Formula; Space group; Functional; Imaginary dielectric function ε2 (interband only) at 0.5 eV
Ca4La2Zn3GaAu2; Amm2, #38; ML-r²SCAN; 86
Sr2PdAu3As4; Cm, #8; ML-r²SCAN; 52
LaGeAs; P4/nmm, #129; ML-r²SCAN; 13
Hf6RuBi2; P-62m, #189; ML-r²SCAN; 48
Sr4Mg2Al9Ge3Pd2; P63mc, #186; ML-r²SCAN; 44
Bi2SbS; R-3m, #166; ML-r2SCAN+rVV10; 79
RuGa2Sc5; I4/mmm, #139; ML-r²SCAN; 40
ZrNb2AlC2; P63/mmc, #194; ML-r²SCAN; 27